Properties predicted by machine learning for real and hypothetical materials (not calculations).

BeGaAlSe4 (space group I-4) | ML-r²SCAN | electron effective mass 0.37 electron masses
HfZr2Si2 (space group P4/mbm, tetragonal) | ML-r²SCAN | formation energy -0.88 eV per atom
Mg2SnSiP4 (space group I-4, tetragonal), tin-site antimony | ML-r2SCAN with HSE06 band edges (remark: further charges may be stable) | transition level above valence band (+1/0) 1.74 eV
K2Rb6Co3Ni9Se4S12 (space group C222, orthorhombic), (010) surface, from the bulk band edges | ML-r²SCAN | ionization energy 2.14 eV
Tl2Ni4Pt2Rh (space group P-6m2, hexagonal) | ML-r²SCAN | plasma frequency 3.86 eV
CaZr5O11 (space group P-3, trigonal) | ML-r²SCAN | shear modulus 88 GPa
CsRb2Sr3Mn3Cl15 (space group Pc, monoclinic) | ML-HSE | estimated band gap 5.45 eV
Ca2La4NbAu6 (space group Immm, orthorhombic) | ML-r²SCAN | estimated band gap 0.00 eV
Sc2Au6In (space group C2/m, monoclinic), (20-1) surface | ML-r²SCAN | surface energy 1.09 J/m²
Ba2AlNbO6 (barium aluminum niobate) (space group R-3m, rhombohedral) | ML-HSE | estimated band gap 4.33 eV
Sr3MgH8 (space group P6_3mc, hexagonal), (10-10) surface | ML-GGA-PBEsol | ionization energy 4.24 eV
I4/mmm Bi2O2Se(101) covered by Fm-3m Pb(100) | ML-r2SCAN+rVV10 with HSE06 band edges (remark: this method failed a lab check) | electron barrier -0.50 eV
PbTiO3/KxNa1−xNbO3 (x = 0.5) heterostructure, pseudomorphic on NdGaO3(001) | an ML model of a dielectric-dependent hybrid+SOC (remark: this method failed a lab check) | electron barrier from the first layer into the second -0.45 eV
amorphous Ge32Sb68 | ML-r2SCAN+D3 (remark: a learned potential made the glass) | formation energy 0.01 eV/atom
Ba2MnAlN3 (space group P1) | ML-r²SCAN | estimated band gap 0.49 eV
Y6Nb9GaSi15 (space group P-4, tetragonal) | ML-r²SCAN | phonon-limited resistivity at 300 K 102 μΩ cm